# A fitted model's guesses (not first-principles results)

monoclinic Sr2V(PO4)3 (130) surface (#15), from the bulk band edges
functional: ML-HSE
ionization energy: 8.55 eV

cubic LiSiB (311) surface (#216), from the bulk band edges
functional: ML-HSE
ionization energy: 3.99 eV

tetragonal AuNbWO6 (001) surface (#113), from the bulk band edges
functional: ML-HSE
ionization energy: 6.65 eV

NaYO2 (C2/c), (11-1) surface, from the bulk band edges
functional: ML-HSE
ionization energy: 5.59 eV

monoclinic KO3 (001) surface (#14), from the bulk band edges
functional: ML-HSE
ionization energy: 6.29 eV

SrAgSeCl (P4/nmm), (102) surface, from the bulk band edges
functional: ML-HSE
ionization energy: 5.08 eV

rhombohedral CaBi2FeO6 (10-10) surface (#146), from the bulk band edges
functional: ML-HSE
ionization energy: 5.09 eV

monoclinic MgSi2O5 (001) surface (#15), from the bulk band edges
functional: ML-r²SCAN
ionization energy: 7.56 eV